{"formula": "Ga2(C2O4)(PO3)2·4H2O", "sg": "P-1", "case": "(011) surface", "xc": "ML-r2SCAN+rVV10", "surface energy [J/m²]": 0.5}